# Surrogate-model predictions

[ML-r²SCAN+rVV10] Si8H8O4F2 [P-1]: hole effective mass = 1.66 m₀
[ML-r2SCAN] Ga2ThO5 [Pnnm], (101) face, from the bulk band edges: E_vac − E_VBM = 6.79 eV
[ML-r2SCAN] TmCrO4Cl [C2/m], neutral Vac_Cl, Cl-rich: formation energy E_f = 2.14 eV
[ML-r2SCAN] ZrPdAs [P-62m]: estimated energy band gap = 0.00 eV